In place of calculations or measurements, all entries below give a machine-learned model's estimate of what the named method would yield. Some random noise has been added.

The table lists the ML-estimated r2SCAN meta-GGA interfacial work of separation (both surfaces relaxed, impurity retained by the one that binds it more strongly) for Nb(110) on La₂O₃(0001) (A-type sesquioxide structure) with Cl at an areal density of 12.8 nm^-2 where the two meet (remark: not checked against measurements) as 0.61 J/m^2.
Checked the ML-estimated r2SCAN+rVV10 relaxed separation work (lower of the values for leaving the impurity on the film or on the substrate) for MgO(110) (rock salt structure) covered first with 7.4e14 H atoms per square centimetre and then with W(110) (remark: this method failed a lab check: a work of adhesion's change between two substrates) and got 1.3 J/m^2.
Property: relaxed work of separation (cost per unit area of detaching the film, with the impurity on the more favourable face); system: Sb(0001) in contact with Hf-terminated HfB₂(0001) (aluminium diboride structure) across an interface containing an amount of S equivalent to 1.43 ML (remark: this method has passed no lab check, and failed one on pairs that react); ML-estimated r2SCAN+rVV10 value: 0.55 J/m^2.
With exchange and correlation described by ML-estimated r2SCAN meta-GGA, the relaxed separation energy per unit area for the interface between TiN(001) and Ti-terminated TiB₂(0001) (aluminium diboride structure) containing 13.7 B atoms per square nanometre (remark: not checked against measurements) is 2.0 J/m^2.
Q: What is the ML-estimated r2SCAN+rVV10 film-substrate work of separation (including relaxation, with the impurity remaining on the surface where it is more stable) for Pd(111) on HfO₂(210) (polar orthorhombic hafnia structure) with B impurities at 4.4e14 cm⁻² where the two meet (remark: this method failed a lab check: a work of adhesion's change between two substrates)? A: 1.8 J/m^2.
[ML-estimated r2SCAN meta-GGA] The separation energy per unit area (after relaxation, impurity kept on the side that minimizes the energy) for Ru(0001) on Ta₂O₅(100) (B-type pentoxide structure) with 5.0 atoms of H per square nanometre trapped beneath the film (remark: not checked against measurements) is 0.4 J/m^2.
What does ML-estimated r2SCAN meta-GGA give for the work of adhesion (energy per area to part the interface into relaxed surfaces, leaving the impurity where the energy is lower) of the NiAl(110)-on-CoSi₂(111) (fluorite structure) interface carrying 1.3e15 atoms/cm² of F (remark: not checked against measurements)? 0.2 J/m^2.
What does ML-estimated r2SCAN+rVV10 give for the work of adhesion (energy per area to part the interface into relaxed surfaces, leaving the impurity where the energy is lower) of OsB₂(210) (ruthenium diboride structure) coated with Ag(111), with 1/4 ML of S at the boundary (remark: this method has passed no lab check, and failed one on pairs that react)? 1.4 J/m^2.
